Estimates, from a fitted model

For each compound: ML-estimated characteristic Debye temperature [K]; ML-estimated shear modulus [GPa]; ML-estimated highest optical phonon frequency [cm⁻¹]
Nb0.43P0.57Se2 = 182, 13.4, 507
Lu6La23 = 148, 16.8, 122
Ge2Sn2Tb = 242, 32.7, 211
Ba2SrSb2 = 164, 14.2, 128
LaRh2C2 = 353, 68, 859
GdGaGe2 = 262, 37.2, 230
BiGa20Mo4 = 260, 46.2, 287
Mg2Co12P3.5As3.5 = 408, 77, 437
Rb3NiI2Br3 = 119, 5.5, 213
CoTaMo2O8 = 488, 81, 853
Ba3Al3In2 = 213, 20.6, 243
CrCoGe3 = 399, 78, 317
Nb0.37Ta0.63 = 256, 57, 206
LuGe3 = 290, 44.9, 219
Cs2Sn(AsO3)2 = 247, 20.4, 786
YbBSb = 247, 41.5, 603
Ti3Al0.3Ga0.7 = 445, 57, 326
Fm-3m TaTiNbO3 = 471, 111, 604
ScNbHo = 229, 28.8, 214
La2SnNi3 = 218, 26.3, 204
CsNi2S2 = 198, 17.8, 371
CaGa2SnO5 = 362, 39.0, 770
Fe0.8Co0.2Si2 = 699, 111, 487
Re7Au3 = 342, 132, 196
Co6Mo6Si = 461, 118, 368
Li4C = 554, 20.9, 660
KPt2 = 223, 44.9, 197
Rb2Nb2As2Se11 = 157, 9.8, 334
ZrNi2Ge = 340, 61, 242
SmTlTe = 161, 24.0, 128
Nb5Ga2Al = 376, 86, 375
Lu2Sn4O11 = 449, 82, 767